Compound & Method & Remark & Electron barrier from the first layer into the second layer [eV] \\
\hline
GaAs/Si0.96875Sn0.03125 on Si(001) & ML-HSE06 + spin-orbit coupling & this method failed a lab check & -0.39 \\
interface of In0.8125Al0.1875As0.5P0.5 with Al0.25Ga0.75As (substrate: InAs(110)) & ML-HSE06 + spin-orbit coupling & this method failed a lab check & -0.13 \\
interface of Al0.125Ga0.875As0.375Sb0.625 with GaAs0.375P0.4375Sb0.1875 (substrate: GaAs(001)) & ML-HSE06 + spin-orbit coupling & this method failed a lab check & 0.03 \\
InP/AlAs0.5P0.5 on InAs(001) & ML-HSE06 + spin-orbit coupling & this method failed a lab check & 0.16 \\